Compound; Space group; System; Method; Remark; Result
tetragonal Na2MnIn4SiS7; I-4; -; ML-DFT-HSE06; -; ΔE_f -0.79 eV per atom
amorphous Al0.7Y0.3O1.09N0.27 on 4H-SiC; -; -; ML-r2SCAN with hybrid band edges; "a learned potential made the glass; this method failed a lab check"; conduction-edge offset (Al0.7Y0.3O1.09N0.27 relative to 4H-SiC) 0.59 eV
tetragonal BaZnAsF; P4/nmm; zinc-site aluminum; ML-DFT-HSE06; further charges may be stable; (+1/0) level relative to the valence band maximum 1.06 eV
amorphous B63Al37 oxide; -; -; ML-r2SCAN with HSE06's shift; "a learned potential made the glass; this method failed a lab check"; estimated Tauc bandgap E_g 7.05 eV
HgYO2(O2); P21/m; -; ML-DFT-r2SCAN; -; shear elastic modulus 27.5 GPa
Na3Ti10NiAs7; I4mm; (110) surface; ML-DFT-r2SCAN; -; ΔE_ads(OH) at the r²SCAN level -2.30 eV
CuInS2(110)/K2Pt(110) junction, fit 2; -; -; ML-r2SCAN+rVV10 with HSE06 band edges; -; valence band step from K2Pt to CuInS2 0.12 eV
ScPt(110)/La2O2S(0001); -; -; ML-r2SCAN+rVV10 with HSE06 band edges; this method failed a lab check; n-type barrier height 0.91 eV